# Estimates from a network trained on simulations for known or invented materials (not first-principles results)

We ran ML-DFT-r2SCAN on LaScSn [I4/mmm] and found that its cohesive energy with spin-orbit coupling is 4.43 eV/atom.

We ran ML-DFT-r2SCAN on Rh6In3Sn2Pt2 [P-62m] and found that its cohesive energy with spin-orbit coupling is 4.64 eV/atom.

When Bi₃SbY₄ [P2/c] is calculated with ML-r2SCAN+rVV10, the cohesive energy with spin-orbit coupling is 4.44 eV/atom.

We ran ML-DFT-r2SCAN on Ba₃O₉Ta₂Zn [P2₁/c] and found that its cohesive energy with spin-orbit coupling is 6.32 eV/atom.

When Ta12Mn7V6Co10Mo [Cmmm] is calculated with ML-DFT-r2SCAN, the cohesive energy with spin-orbit coupling is 5.53 eV/atom.

When Al₂Re₃Si₄ [Fmmm] is calculated with ML-DFT-r2SCAN, the cohesive energy with spin-orbit coupling is 5.59 eV/atom.

When In₂Pd₂Rh₃Sc [P1] is calculated with ML-DFT-r2SCAN, the cohesive energy with spin-orbit coupling is 4.69 eV/atom.

We ran ML-r2SCAN+rVV10 on Ca₆P₂PtRh [P2₁/c] and found that its cohesive energy with spin-orbit coupling is 4.05 eV/atom.

We ran ML-DFT-r2SCAN on GaO₆TaTi₂ [C2/m] and found that its cohesive energy with spin-orbit coupling is 6.43 eV/atom.

We ran ML-DFT-r2SCAN on La6Rh2N [P21/c] and found that its cohesive energy with spin-orbit coupling is 5.04 eV/atom.

When EuGaGePt₂ [P4/nmm] is calculated with ML-DFT-r2SCAN, the cohesive energy with spin-orbit coupling is 4.74 eV/atom.

When LaThSe2 [R-3m] is calculated with ML-DFT-r2SCAN, the cohesive energy with spin-orbit coupling is 5.57 eV/atom.

When Ca₉Cu₄Pd₈Zn₁₄ [Cmmm] is calculated with ML-DFT-r2SCAN, the cohesive energy with spin-orbit coupling is 2.97 eV/atom.

When Cr₂NiRh₉ [P4/mmm] is calculated with ML-DFT-r2SCAN, the cohesive energy with spin-orbit coupling is 4.95 eV/atom.

When OPt₅Ta₄ [C2/m] is calculated with ML-DFT-r2SCAN, the cohesive energy with spin-orbit coupling is 6.78 eV/atom.

When TaCr2B4 [Immm] is calculated with ML-DFT-r2SCAN, the cohesive energy with spin-orbit coupling is 6.18 eV/atom.

We ran ML-r2SCAN+rVV10 on KTlZrCl6 [P-31c] and found that its cohesive energy with spin-orbit coupling is 3.80 eV/atom.

When As₂Fe₁₂HfP₄Si [P3̄m1] is calculated with ML-DFT-r2SCAN, the cohesive energy with spin-orbit coupling is 4.51 eV/atom.

We ran ML-DFT-r2SCAN on Sc2HfRh5Al2 [P4/mbm] and found that its cohesive energy with spin-orbit coupling is 5.79 eV/atom.

We ran ML-r2SCAN+rVV10 on C₃₀H₂₈S₂ [P1̄] and found that its cohesive energy with spin-orbit coupling is 5.03 eV/atom.

When ScCoAl4 [Cmcm] is calculated with ML-DFT-r2SCAN, the cohesive energy with spin-orbit coupling is 4.28 eV/atom.

When Sr16Sc24Sb10Pd5 [P-6m2] is calculated with ML-DFT-r2SCAN, the cohesive energy with spin-orbit coupling is 3.75 eV/atom.

When C₆H₁₄N₄S₂ [P1] is calculated with ML-r2SCAN+rVV10, the cohesive energy with spin-orbit coupling is 4.16 eV/atom.

When Al₂Ni₇Pt₆Tb [C2/m] is calculated with ML-DFT-r2SCAN, the cohesive energy with spin-orbit coupling is 5.17 eV/atom.